Estimates for ideal, clean interfaces

* Er (101̄0)/SrHg (100) interface: ML-estimated r2SCAN+rVV10 ideal work of separation 1.9 J/m²